Estimates, from a fitted model

ML-estimated band gap [eV]
Cs2AgBiBr5.71I0.29 = 2.18
Sc0.05Al0.95P3O9 = 8.23
Mn0.9Co0.1Se = 2.52
Mn0.27Zn0.73O = 2.95
CsAg7Te4 = 0.50
Cu0.55Al0.1Si0.9S2 = 2.61
P2Se2O9 = 4.88
Ce0.97Tm0.03Mg3P3 [P63/mmc, hexagonal] = 0.92
LiPrZrO4 = 5.06
Zr0.95Sn0.05TeO = 1.08
RbFeTiO4 = 2.42
LiZn2Ga3O7 = 3.91
HgPd2Cl6 = 2.20
Rb2.88Cs0.12HgBr5 = 3.43
Ca1.96Mn0.04B2O5 = 5.33
La4GaSbS9 = 2.27